Rough figures, taken from calculations and perturbed at random

## monoclinic HfO2, F on O's site next to Sr on Hf's site
approximate HSE06 results
remark: at or just beyond a band edge in HSE06
-1/-2 charge-state transition energy above the VBM: 5.71 eV

## 4H-SiC, S on C's site next to a vacancy of Si
approximate HSE06 results
remark: S_C–v_Si can rearrange into a lower defect
transition level above valence band (+1/0): 1.24 eV

## germanium, interstitial F atom in the first coordination shell of B on the Ge sublattice
approximate HSE06 results
ε(0/-2) above the valence band maximum: 0.95 eV

## alpha-quartz SiO2 [P3221], C on O's site next to a vacancy of O
approximate HSE06 results
remark: C_O–v_O(-1) has rearranged away from the named sites; C_O–v_O(-2) has rearranged away from the named sites
-1/-2 level, VBM-referenced: 5.95 eV

## HfZrO4 [Pc], H atom at an interstitial site beside a H atom at an interstitial site, an ordered alloy
approximate HSE06 results
ε(+2/0) − E_V: 4.09 eV

## wurtzite AlN [P63mc], sulfur replacing a nitrogen atom paired with an extra, interstitial nitrogen atom
approximate HSE06 results
remark: S_N–N_i(+4) has rearranged away from the named sites; S_N–N_i(+4) may not be converged; the host may rearrange around S_N–N_i(+2)
transition level above valence band (+4/+2): 0.52 eV

## silicon, first-neighbour pair formed by Ga occupying one Si site and one Sn atom in place of a host Si atom
approximate HSE06 results
remark: Ga_Si–Sn_Si(+1) may not be converged
+1/0 charge-state transition energy above the VBM: 0.52 eV

## α-quartz GeO2 [P3121], complex of F on the O site and Y on the Ge site
approximate HSE06 results
remark: the host may rearrange around F_O–Y_Ge(+2)
ε(+2/+1) referenced to the valence band edge: 0.36 eV